Surrogate-model predictions for materials that may not exist.

ML-r2SCAN+rVV10 run on Cu₃Au (111)/TiAl-terminated Ti₃AlC (111) (antiperovskite type) interface (remark: this method failed a lab check) finished: equilibrium wetting angle θeq = 0 deg
ML-r2SCAN+rVV10 run on Na (110)/YPO₄ (100) (zircon type) interface (remark: this method failed a lab check) finished: adhesion energy Wad (capped at twice the metal's surface energy) = 0.465 J m-2
ML-r2SCAN+rVV10 run on Zr₄H₇ON in P1̄, No. 2 finished: phonon free energy at 200 K = 136.7 meV/atom
ML-DFT (r2SCAN) run on LaY7Al6ZnIn in Imm2 finished: T_lum (film thickness 10 nm) = 22.0 %